Crystal	Theory	Ideal work of separation (unrelaxed) [J m-2]
Cu (110)/ML SnSe<sub>2</sub> contact	ML-r2SCAN+rVV10	3.69
NiSi<sub>2</sub> (110)/ML GeS contact	ML-r2SCAN+rVV10	0.62
ZrSiSe/ML WSi<sub>2</sub>N<sub>4</sub> contact	ML-r2SCAN+rVV10	0.31
Ag (110)/ML WSSe (S side down) contact	ML-r2SCAN+rVV10	0.73
AuAl<sub>2</sub> (111)/ML GaTe contact	ML-r2SCAN+rVV10	0.44
monolayer MoSe2 on Cr(100)	ML-r2SCAN+rVV10	2.11
Au (110)/ML SnO contact	ML-r2SCAN+rVV10	1.25
MoSi<sub>2</sub> (110)/ML GaTe contact	ML-r2SCAN+rVV10	0.81
Ag (110)/ML ZrS<sub>3</sub> contact	ML-r2SCAN+rVV10	0.76
Tl (0001)/ML SnSe<sub>2</sub> contact	ML-r2SCAN+rVV10	0.75
Ru (10-11)/ML WSi<sub>2</sub>N<sub>4</sub> contact	ML-r2SCAN+rVV10	0.61
WSi<sub>2</sub> (110)/ML PtTe<sub>2</sub> contact	ML-r2SCAN+rVV10	1.37